Estimated by a model fitted to DFT

monoclinic HfO2, complex of Hf-site Cu and Hf-site Sc / ML-estimated HSE06 (remark: shallow levels aren't counted) / transition level ε(−3/−4) measured from the VBM 3.42 eV
α-Al2O3 [R-3c], C on Al's site next to interstitial Li / ML-HSE06 / binding energy E_b (neutral pair from neutral constituents, energy cost of separating the pair) 4.67 eV
diamond-cubic C, interstitial S (S_i) diffusion, charge state +1 / estimated r2SCAN / migration barrier 2.52 eV
cuprite Cu2O, interstitial Au (Au_i) diffusion, charge state -1 / ML-estimated HSE06 / migration barrier 0.49 eV
baddeleyite (ZrO2), complex of Zr-site Y and Zr on the O site / surrogate HSE06 / binding energy E_b (E_F = E_v + E_g/2, energy cost of separating the pair) 1.25 eV
zinc-blende CdTe [F-43m], I on Te's site next to interstitial Ni / estimated HSE06 / binding energy E_b (neutral pair from neutral constituents, energy cost of separating the pair) 0.11 eV
Al1 N1, complex of Al-site Li and a missing Al atom / ML-HSE06 / binding energy E_b (neutral pair from neutral constituents, energy cost of separating the pair) 1.26 eV
BN [F-43m], Cu migration by the interstitial mechanism, zinc-blende, charge 0 / ML-estimated HSE06 / migration barrier 0.57 eV
Hf1 O4 Zr1 [Pc, No. 7], hafnium divacancy, ordered alloy phase / ML-HSE06 / binding energy E_b (v_Hf (q = -1) + v_Hf (q = -1) -> (v_Hf–v_Hf) (q = -2), energy cost of separating the pair) 1.42 eV
low quartz (SiO2), complex of Si-site C and Si-site Fe / ML-predicted HSE06 / binding energy E_b (p-type limit, E_F = E_v, energy cost of separating the pair) 0.01 eV
hexagonal La2O3 [P-3m1], Mo on La's site next to Zr on La's site / ML-predicted HSE06 (remark: shallow levels aren't counted) / transition level ε(+3/+2) measured from the VBM 2.38 eV
cubic CaF2, complex of F-site Se and Ca-site Zn / ML-estimated HSE06 / binding energy E_b (neutral pair from neutral constituents, energy cost of separating the pair) 1.37 eV
Si, interstitial Zr (Zr_i) diffusion, charge state 0 / surrogate r2SCAN / migration barrier 2.28 eV
β-Ga2O3 [C2/m, No. 12], complex of Ga-site Al and Ga-site Mo / ML-HSE06 / binding energy E_b (Al_Ga (q = 0) + Mo_Ga (q = +1) -> (Al_Ga–Mo_Ga) (q = +1), energy cost of separating the pair) -0.02 eV
Ga1 P1, complex of Ga-site Ti and Ga-site Zn / ML-estimated HSE06 / binding energy E_b (Ti_Ga (q = +1) + Zn_Ga (q = -1) -> (Ti_Ga–Zn_Ga) (q = 0), energy cost of separating the pair) 0.42 eV
cubic CeO2, complex of Ce-site Mo and O-site Te / surrogate HSE06 / binding energy E_b (neutral pair from neutral constituents, energy cost of separating the pair) 1.09 eV
Si2N2O [Cmc21], vacancy of O next to interstitial Na / ML-HSE06 (remark: shallow levels aren't counted) / transition level ε(+1/0) measured from the VBM 4.1 eV
4H-SiC [P63mc, No. 186], complex of Si on the C site and interstitial Cu / ML-HSE06 / binding energy E_b (Si_C (q = 0) + Cu_i (q = -1) -> (Si_C–Cu_i) (q = -1), energy cost of separating the pair) 0.47 eV
Ga1 N1, complex of Ga-site Ge and Ga-site Zn / ML-HSE06 / binding energy E_b (Ge_Ga (q = +1) + Zn_Ga (q = -1) -> (Ge_Ga–Zn_Ga) (q = 0), energy cost of separating the pair) 0.52 eV
2H-WS2 [P63/mmc, No. 194], complex of W-site Al and S-site F / ML-predicted HSE06 (remark: shallow levels aren't counted) / transition level ε(−1/−2) measured from the VBM 0.7 eV
In1 P1, interstitial Lu (Lu_i) diffusion, charge state +3 / surrogate r2SCAN / migration barrier 1.68 eV
2H-MoS2 [P63/mmc], Cu on Mo's site next to F on S's site / ML-predicted HSE06 / binding energy E_b (Cu_Mo (q = -2) + F_S (q = 0) -> (Cu_Mo–F_S) (q = -2), energy cost of separating the pair) 1.61 eV
bixbyite In2O3 [Ia-3], B on In's site next to Ge on In's site / surrogate HSE06 (remark: shallow levels aren't counted) / transition level ε(+2/+1) measured from the VBM 0.58 eV
wurtzite ZnO [P63mc], Ag on Zn's site next to Cu on Zn's site / ML-predicted HSE06 / binding energy E_b (Ag_Zn (q = -1) + Cu_Zn (q = 0) -> (Ag_Zn–Cu_Zn) (q = -1), energy cost of separating the pair) 0.19 eV